* BaMgO₂ (space group P4/nmm): ML-r²SCAN ΔH_f -2.8 eV atom⁻¹
* CuS (0001) with a CsCuO (010) overlayer: ML-r²SCAN+rVV10 (remark: this method failed a lab check) work of separation (WoS) 0.6 J/m²
* Ag (space group Fm3̄m), isolated Au solute atom: ML-r²SCAN ΔH_sol (elemental solute reference) -0.1 eV
* YAu (space group Pm3̄m), (110) facet: ML-RPBE ΔE_O (RPBE) -2.0 eV
* Yb₃Cu₆Sn₅ (space group Immm), (100) facet: ML-r²SCAN work function φ 4.1 eV
* La2Eu3Y4O12 (space group R-3m): ML-r²SCAN modulus of elasticity in shear 62 GPa
* C4H20MnN4Te2 (space group C2/c): ML-HSE06 estimated band gap 2.6 eV
* MgNiIn₃ (space group Cmmm): ML-r²SCAN Drude plasma energy ħΩ_p 5.1 eV
* TiSn15S32 (space group R-3m): ML-r²SCAN static ε_r 14
* RbNd3Se2 (space group Pnma): ML-r²SCAN ΔH_f -1.3 eV atom⁻¹
* Li₂V₂SiF₁₃ (space group P1): ML-r²SCAN+U estimated band gap 1.3 eV
* interface between C₄₉-TiSi₂ and AlN (0001): ML-r²SCAN with HSE06 band edges (remark: this method failed a lab check) φ_Bn 2.6 eV
* SrI₃ (space group P6̄m2): ML-r²SCAN+rVV10 m_h 1.3 m0
* rhombohedral BaTiO₃ (112̄0) with a Rb₂O (111) overlayer: ML-r²SCAN+rVV10 (remark: this method failed a lab check) work of separation (WoS) 0.4 J/m²
* Ca₂Ag₃ (space group Immm): ML-r²SCAN estimated band gap 0.0 eV
* La2AgSb3O11 (space group Pn-3), (100) surface: ML-r²SCAN valence band maximum below the vacuum level 5.0 eV
* amorphous Pt91B6Ta3: ML-r²SCAN (remark: a learned potential made the glass) ΔE_form -0.2 eV atom⁻¹
* HgW₄O₈ (space group R3̄m): ML-r²SCAN modulus of elasticity in shear 38 GPa
* CaO (110) covered by Ir (001): ML-r²SCAN+rVV10 (remark: this method failed a lab check) interfacial cleavage energy 2.2 J/m²
* AgMg2AlTe4 (space group I-42m), Zr on Al's site: ML-HSE06 (remark: further charges may be stable) charge-state transition level (0/−) referenced to the VBM 2.3 eV
* film of KCl (100) on InGa₃N₄ (010) [wurtzite (11-20)]: ML-r²SCAN+rVV10 with HSE06 band edges valence-band offset (film minus the substrate) -2.8 eV
* CuAuIn₂S₄ (space group Fmm2), Zn_Cu: ML-HSE06 (remark: further charges may be stable) charge-state transition level (+/0) referenced to the VBM 1.7 eV
* Th₄Ir₂N (space group Fd3̄m), (111) facet: an ML model of the study of adsorption in HSE06 (starting from r²SCAN's structures) CO adsorption energy (HSE06) -2.6 eV
* K₂PbP₄O₁₂ (space group I4̄): ML-r²SCAN+U and HSE06 static ε_r 10